At the ML-r2SCAN+D3 level, amorphous Ga10Ge15Si6Te69 (remark: a learned potential made the glass) shows a per-atom formation energy of -0.02 eV/atom.
According to ML-r2SCAN with HSE06 band edges, Hf-site Al in Y4Hf3O12 in P-1, triclinic (remark: further charges may be stable) has a (0/-1) thermodynamic transition level above the valence band edge of 1.44 eV.
At the ML-r2SCAN+rVV10 level, amorphous In12S9Sb5Te74 (remark: a learned potential made the glass) shows a density of 5.63 g/cm^3.
At the ML-DFT-r2SCAN level, LuSiP in P6_3/mmc, hexagonal shows a resistivity ρ at 300 K of 24.3 μΩ-cm.
At the ML-DFT-r2SCAN level, Y5CuAu4 in P4/mmm, tetragonal shows a resistivity ρ at 300 K of 26.4 μΩ-cm.
According to ML-r2SCAN+rVV10, Pd3C2S8 in P-3m1 (at 300 K) has a kL (no isotope scattering) of 2.56 W/mK.
At the ML-DFT-PBEsol level, LiFeCoNi4 in Pmmm shows a compression modulus of 176 GPa.
At the ML-r2SCAN+rVV10 with HSE06 band edges level, Cmcm ZrSi2(021) on Fd-3m MgAl2O4(100) (remark: this method failed a lab check) shows an electron injection barrier of 2.75 eV.